compound & space group & case & theory & remark & result \\
\hline
(20$\bar{1}$)-oriented LiBO$_{2}$ surface & C2/m, monoclinic & - & ML-r2SCAN & - & surface energy 0.27 J/m2 \\
NiBi2Ga2O7 & R32 & - & ML-r2SCAN & - & predicted band gap 2.47 eV \\
NiZnO2 & Pnma & (100) surface, from the bulk band edges & ML-HSE06 & - & ionization energy 6.18 eV \\
GaP$_{0.375}$As$_{0.625}$/Al$_{0.9375}$In$_{0.0625}$P heterojunction on InAs(001) & - & - & ML-HSE06 with spin–orbit coupling & this method failed a lab check & electron barrier from the first layer into the second 0.14 eV \\